# Properties predicted by machine learning (not simulated directly)

Co2Si(001)/trigonal GeO2(10-11) interface by ML-r2SCAN+rVV10 with HSE06 band edges (remark: this method failed a lab check) → electron injection barrier 1.0 eV
CsCu4S3 (P4/mmm) by ML-DFT-r2SCAN → intrinsic resistivity at 300 K 87 uOhm cm
KNi2S2 (P-62m), single Ni ↔ S site swap, charge: 0 by ML-DFT-r2SCAN → E_f (close antisite pair) 3.4 eV
Nb4As3Se(10-11) slab (P-6m2) by ML-DFT-r2SCAN → WF 4.0 eV
GaSbO4 (P2/c) by ML-r2SCAN+U → ΔE_f -1.8 eV atom⁻¹
ordered Zn0.75Mg0.25S (R3m) by ML-DFT-r2SCAN (remark: without LO-TO splitting) → highest Γ-point phonon frequency 388 1/cm
Ca2MnO4 (P4122) by ML-r2SCAN+U and HSE06 → ε(0) 12
In0.9375Ga0.0625As/GaAs0.5625Sb0.4375 on InP(001) by ML-HSE06 with spin–orbit coupling (remark: this method failed a lab check) → barrier height for holes going from In0.9375Ga0.0625As to GaAs0.5625Sb0.4375 -0.2 eV
CuZrSbO5 (P-1) by ML-DFT-r2SCAN → bulk modulus B_0 99 GPa
FrBiCdBr6 (P312) by ML-r2SCAN+rVV10 → electron band mass 1.1 m₀
Mg9Ag6P8 (F-43m) by ML-DFT-r2SCAN → estimated VBM–CBM gap 0.7 eV
Mo2B2O9 (Pm) by ML-r2SCAN+rVV10 → electron band mass 2.5 m₀